Learned estimates of DFT results for known or invented materials (not simulated directly):

When GaIn8Pt3 (Pm-3m) is calculated with ML-DFT (r2SCAN), the reflectance (550 nm) is 64 %. When Pt6La2Si3 (P-62m) is calculated with ML-DFT (r2SCAN), the reflectance (550 nm) is 48 %. When BiZrFe2Ba (I-4m2) is calculated with ML-DFT (r2SCAN), the reflectance (550 nm) is 47 %. When Pt4Al2Sc15Mg3La2 (P-3m1) is calculated with ML-DFT (r2SCAN), the reflectance (550 nm) is 53 %. When AlNi9Zr2 (P4/mmm) is calculated with ML-DFT (r2SCAN), the reflectance (550 nm) is 63 %. We ran ML-DFT (r2SCAN) on Pd2Sr2Ge3 (C2/m) and found that its reflectance (550 nm) is 50 %. We ran ML-DFT (r2SCAN) on AgCu3Y2 (Fmmm) and found that its reflectance (550 nm) is 65 %. We ran ML-DFT (r2SCAN) on Zr14Hf2NaBa (P-3m1) and found that its reflectance (550 nm) is 57 %. We ran ML-DFT (r2SCAN) on Pb2MnLu (Pbam) and found that its reflectance (550 nm) is 56 %. When Rh6Zr5Sc (C2/m) is calculated with ML-DFT (r2SCAN), the reflectance (550 nm) is 48 %. We ran ML-DFT (r2SCAN) on Rh6CaGe3Si (P-6m2) and found that its reflectance (550 nm) is 53 %. When Bi2ScZr8 (Pmmm) is calculated with ML-r²SCAN+rVV10, the reflectance (550 nm) is 54 %. When Ni5NbTa4 (P4/mmm) is calculated with ML-DFT (r2SCAN), the reflectance (550 nm) is 54 %. When HfBaMg2P4 (P42/nmc) is calculated with ML-DFT (r2SCAN), the reflectance (550 nm) is 26 %. When PdAg2La6 (P-3m1) is calculated with ML-DFT (r2SCAN), the reflectance (550 nm) is 65 %. We ran ML-DFT (r2SCAN) on Al3CuSr4 (P4/mmm) and found that its reflectance (550 nm) is 57 %.